Within ML-r2SCAN, VSi2 on β-Ga2O3(001) is found to have an interface energy E_int of 1.37 J/m^2.